# Properties predicted by machine learning for materials that may not exist

ML-HSE06 hybrid DFT gives the OsAsS (11-1) surface (P21/c) (from the bulk band edges) an electron affinity of 3.8 eV.